Estimated by a model fitted to DFT

{"compound": "P63/mmc Pt2Si3(10-10) on Fm-3m YP(100)", "method": "ML-estimated r2SCAN+rVV10", "W_sep [J/m2]": 1.42}
{"compound": "TiAl(101) on a MoB(112) substrate", "method": "ML-estimated r2SCAN+rVV10", "remark": "this method has passed no lab check, and failed one on pairs that react", "W_sep [J/m2]": 4.23}
{"compound": "film of I41/amd Sn(100) on P42/mnm MgSb2O6(001)", "method": "ML-estimated r2SCAN+rVV10", "remark": "this method failed a lab check: work of separation", "W_sep [J/m2]": 1.75}
{"compound": "film of Fdd2 Au2O3(100) on Pmn21 Cu3PSe4(010)", "method": "ML-estimated r2SCAN+rVV10", "W_sep [J/m2]": 1.59}
{"compound": "I41/amd Sn(100) on I4/mmm Pt2Si(112)", "method": "ML-estimated r2SCAN+rVV10", "W_sep [J/m2]": 1.86}
{"compound": "film of Pnma CsPbBr3(010) on Pna21 MgGeN2(010)", "method": "ML-estimated r2SCAN+rVV10", "W_sep [J/m2]": 0.67}
{"compound": "film of Pnma MgB4(100) on P-3m1 CaI2(0001)", "method": "ML-estimated r2SCAN+rVV10", "W_sep [J/m2]": 0.31}
{"compound": "film of Pnma BaCu2Se2(101) on P-421m BaS3(100)", "method": "ML-estimated r2SCAN+rVV10", "W_sep [J/m2]": 1.12}